Values estimated by a neural network for known or invented materials

## HgTe₂Zn in P4̄m2, no. 115
ML-G0W0 with spin-orbit coupling results
predicted band-gap energy: 0.76 eV

## Gd₃LuO₁₄Ti₄ in C2/c, no. 15
ML-HSE results
predicted band-gap energy: 4.53 eV